# A fitted model's guesses for possibly hypothetical materials

We ran ML-HSE06 on WTaCuO7 (C2/c) and found that its predicted Eg is 2.07 eV.
We ran ML-HSE06 on the (100) surface plane of lithium triborate (Pna21) (from the bulk band edges) and found that its valence band maximum below the vacuum level is 9.21 eV.
When non-crystalline Si0.8Mg0.2O1.494N0.204 is calculated with an ML model of a learned potential, the density ρ is 2.45 g/cm3.
We ran ML-r2SCAN+U on Ni2AgIO6 (R3) and found that its valence-band hole effective mass is 6.9 m_e.
We ran ML-r2SCAN+rVV10 on non-crystalline B0.64Al0.36O0.766N0.49 (remark: a learned potential made the glass) and found that its per-atom formation energy is -2.04 eV/atom.
When the (10-11) surface of LuLi2B (P6222) is calculated with ML-r2SCAN, the surface energy per unit area is 0.84 J/m^2.
We ran ML-r2SCAN+rVV10 with HSE06 band edges on single-layer palladium disulfide in contact with rhenium(0001) (remark: this method failed a lab check) and found that its electron injection barrier is 0.92 eV.
When non-crystalline (TeO2)0.49(ZrO2)0.45(SiO2)0.06 is calculated with ML-r2SCAN (remark: a learned potential made the glass), the zero-frequency dielectric constant is 17.5.
We ran ML-r2SCAN on PtCo2Al3 (C2/m) and found that its αV/3 at 300 K is 9.7 ppm/°C.
When In0.9375Al0.0625As0.6875Sb0.3125/Si0.96875Ge0.03125 on GaAs(110) is calculated with ML-HSE06 + SOC (remark: this method failed a lab check), the conduction band step from In0.9375Al0.0625As0.6875Sb0.3125 to Si0.96875Ge0.03125 is 0.25 eV.
When crystalline aluminum/a-ZrO2, with 4.5 O/nm² at the interface is calculated with ML-r2SCAN (remark: a learned potential made the glass), the work of adhesion Wad for rigid separation is 3.33 J/m^2.
We ran ML-r2SCAN+rVV10 on bilayer ZnMn4H2O4(H2O)2 (remark: this method failed a lab check) and found that its work of adhesion is 0.527 J/m^2.
We ran ML-r2SCAN with hybrid band edges on a-P0.8Ga0.2O2.3/4H-SiC (remark: a learned potential made the glass; this method failed a lab check) and found that its electron tunneling barrier is 3.92 eV.
We ran an ML model of a dielectric-dependent hybrid + SOC on the interface of barium stannate with Y0.5Bi0.5ScO3 grown on K0.5Na0.5TaO3(001) (remark: this method failed a lab check) and found that its valence band step from Y0.5Bi0.5ScO3 to BaSnO3 is -1.71 eV.
We ran ML-r2SCAN on ZnInAl2Y2 (P21/m) and found that its enthalpy of formation is -0.52 eV/atom.
When AgScO2(0001)/SrAu2O4(110) is calculated with ML-r2SCAN+rVV10 (remark: this method failed a lab check), the interfacial work of separation is 1.96 J/m^2.